| Formula | Symmetry | System | Method | Remark | Result |
|---|---|---|---|---|---|
| junction between InP and Al₀.₁₈₇₅Ga₀.₈₁₂₅As₀.₈₁₂₅Sb₀.₁₈₇₅ (substrate: GaAs(001)) | - | - | ML-HSE06 + spin-orbit coupling | this method failed a lab check | valence band lineup (InP measured from Al₀.₁₈₇₅Ga₀.₈₁₂₅As₀.₈₁₂₅Sb₀.₁₈₇₅) -0.49 eV |
| CuC₃NH₄I | P1̄, #2 | - | ML-r2SCAN+rVV10 | - | estimated band gap Eg 1.19 eV |
| zinc germanium diarsenide | I4̄2d, #122 | Ge-on-As antisite (GeAs) | ML-DD-RSH-CAM | further charges may be stable | (0/-1) thermodynamic transition level above the valence band edge 0.19 eV |
| interface between CuZn(110) and PbO(001) (litharge type) | - | - | ML-r2SCAN+rVV10 | this method failed a lab check | work of interfacial separation per unit area 0.53 J/m2 |
| amorphous Zr56Fe26Nb18 oxide | - | - | ML-r2SCAN+rVV10 | a learned potential made the glass | modulus of elasticity in tension 118 GPa |
| a-Si₀.₄₇Sr₀.₄₅Sc₀.₀₈O₁.₅₁ | - | - | an ML model of a learned potential | - | ρ_mass 3.54 g/cc |
| junction between GaN and In₀.₃₁₂₅Ga₀.₆₈₇₅N (substrate: InN(0001)) | - | - | ML-HSE06 + spin-orbit coupling | this method failed a lab check | conduction band lineup (In₀.₃₁₂₅Ga₀.₆₈₇₅N measured from GaN) -0.44 eV |
| (010)-oriented AgO₅SmU surface | P2₁2₁2₁, #19 | - | ML-r2SCAN | 4f levels left out | ionization energy 5.99 eV |
| KLiLa2Br8 | P2/m | - | ML-r2SCAN+rVV10 | - | estimated band gap Eg 3.72 eV |
| (010)-oriented Br₃FPdTl₂ surface | Amm2, #38 | - | ML-r2SCAN+rVV10 | - | specific surface energy 0.24 J/m2 |
| a-As₂₂Sb₈Se₈Te₆₂ | - | - | an ML model of a learned potential | - | ρ_mass 5.56 g/cc |
| Ag₄CeH₂K₂O₆ | P1̄, #2 | - | ML-r2SCAN+rVV10 | - | hole effective mass mh* 2.55 mₑ |